These calculated values have been blurred a little, so none is exact

Crystal; Space group; Case; Functional; Remark; Result
rhombohedral AlLaO₃; -; Ca-on-La substitution paired with a Si-on-Al substitution; approximate hybrid DFT (HSE06); -; binding energy Eb for (Ca_La–Si_Al)[0] from Ca_La[1-] + Si_Al[1+] (> 0 is attractive) -0.18 eV
C; Fd3̄m, #227; substitutional N paired with substitutional Sn; approximate hybrid DFT (HSE06); -; binding energy Eb for (N_C–Sn_C)[0] from N_C[0] + Sn_C[0] (> 0 is attractive) 1.53 eV
diamond cubic Si; Fd-3m; B on Si's site next to interstitial H; approximate hybrid DFT (HSE06); -; binding energy Eb for neutral pair from neutral constituents (> 0 is attractive) 1.95 eV
low quartz (O₂Si); -; Hf-on-Si substitution paired with a Hf-on-Si substitution; approximate hybrid DFT (HSE06); -; binding energy Eb for (Hf_Si–Hf_Si)[1+] from Hf_Si[0] + Hf_Si[0] + h⁺ (> 0 is attractive) 0.19 eV
β-Ga2O3; C2/m; S on O's site next to interstitial H; approximate hybrid DFT (HSE06); -; binding energy Eb for Fermi level at the conduction band minimum (> 0 is attractive) 0.01 eV
bixbyite In₂O₃; Ia3̄, #206; C-on-O substitution paired with interstitial H; approximate hybrid DFT (HSE06); "the host may rearrange around C_O–H_i(+5); C_O–H_i(+5) may not be converged; the host may rearrange around C_O(+4)"; binding energy Eb for (C_O–Hᵢ)[5+] from C_O[4+] + Hᵢ[1+] (> 0 is attractive) -1.12 eV
GaInO₄Zn; P2/m, #10; Sn-on-In substitution paired with a Zn-on-Ga antisite defect, an ordered alloy; approximate hybrid DFT (HSE06); -; binding energy Eb for Fermi level at the valence band maximum (> 0 is attractive) 0.34 eV
α-Ge; -; substitutional B paired with interstitial H; approximate hybrid DFT (HSE06); -; binding energy Eb for neutral pair from neutral constituents (> 0 is attractive) 1.9 eV
ferroelectric orthorhombic HfO₂; -; La-on-Hf substitution paired with a Ta-on-Hf substitution; approximate hybrid DFT (HSE06); "the host may rearrange around La_Hf–Ta_Hf(+2); the host may rearrange around La_Hf(+1)"; binding energy Eb for (La_Hf–Ta_Hf)[2+] from La_Hf[1+] + Ta_Hf[1+] (> 0 is attractive) -0.03 eV
cubic O₃Y₂; -; Ca-on-Y substitution paired with a Hf-on-Y substitution; approximate hybrid DFT (HSE06); -; binding energy Eb for Fermi level in the middle of the gap (> 0 is attractive) 0.8 eV
wurtzite GaN; P63mc; Be on Ga's site next to Ca on Ga's site; approximate hybrid DFT (HSE06); -; binding energy Eb for (Be_Ga–Ca_Ga)[1-] from Be_Ga[1-] + Ca_Ga[0] (> 0 is attractive) 0.73 eV
cubic AsGa; -; C-on-As substitution paired with a Ga vacancy; approximate hybrid DFT (HSE06); "C_As–v_Ga(0) can rearrange into a lower defect; the host may rearrange around C_As–v_Ga(0); C_As–v_Ga can rearrange into a lower defect; v_Ga can rearrange into a lower defect"; binding energy Eb for (C_As–V_Ga)[0] from C_As[1-] + V_Ga[0] + h⁺ (> 0 is attractive) -0.25 eV
h-BN; P63/mmc; B on N's site next to N on B's site; approximate hybrid DFT (HSE06); -; binding energy Eb for (B_N–N_B)[2-] from B_N[2-] + N_B[0] (> 0 is attractive) 8.6 eV
monoclinic ZrO2; P21/c; Ga on Zr's site next to a vacancy of O; approximate hybrid DFT (HSE06); -; binding energy Eb for (Ga_Zr–V_O)[1+] from Ga_Zr[1-] + V_O[2+] (> 0 is attractive) 1.22 eV
alpha-Al2O3; R-3c; Ge on Al's site next to Y on Al's site; approximate hybrid DFT (HSE06); -; binding energy Eb for (Ge_Al–Y_Al)[1+] from Ge_Al[1+] + Y_Al[0] (> 0 is attractive) 0.43 eV
rutile GeO₂; -; F-on-O substitution paired with a N-on-O substitution; approximate hybrid DFT (HSE06); -; binding energy Eb for neutral pair from neutral constituents (> 0 is attractive) 2.33 eV
zinc-blende GaP; F4̄3m, #216; Te-on-P substitution paired with a Te-on-P substitution; approximate hybrid DFT (HSE06); the host may rearrange around Te_P–Te_P(0); binding energy Eb for (Te_P–Te_P)[0] from Te_P[1+] + Te_P[1+] + 2 e⁻ (> 0 is attractive) -0.08 eV
3C-SiC; F-43m; Al on Si's site next to Al on Si's site; approximate hybrid DFT (HSE06); -; binding energy Eb for Fermi level in the middle of the gap (> 0 is attractive) -0.39 eV
zincite (OZn); -; Cu-on-Zn substitution paired with interstitial Li; approximate hybrid DFT (HSE06); -; binding energy Eb for neutral pair from neutral constituents (> 0 is attractive) 0.34 eV
beta-N₄Si₃; P6₃/m, #176; P-on-Si substitution paired with a Si-on-N antisite defect; approximate hybrid DFT (HSE06); "P_Si–Si_N(+2) can rearrange into a lower defect; the host may rearrange around P_Si–Si_N(+2); P_Si–Si_N can rearrange into a lower defect"; binding energy Eb for (P_Si–Si_N)[2+] from P_Si[1+] + Si_N[1+] (> 0 is attractive) 0.39 eV
wurtzite AlN; P63mc; C on N's site next to Si on Al's site; approximate hybrid DFT (HSE06); -; binding energy Eb for (C_N–Si_Al)[2+] from C_N[1+] + Si_Al[1+] (> 0 is attractive) 0.05 eV